ML estimates for materials that may not exist (not simulated directly).

* hexagonal MoTe2 [P-6m2], tellurium-site nitrogen (N_Te): ML-r2SCAN+rVV10 with HSE06 band edges (remark: further charges may be stable) acceptor ionization energy (0/-) 0.57 eV